A fitted model's guesses for known or invented materials.

glassy W0.08Si0.4C0.16H0.36 (1.902 g/cm3) by ML-r2SCAN+rVV10 (remark: a learned potential made the glass) → formation energy 0.08 eV/atom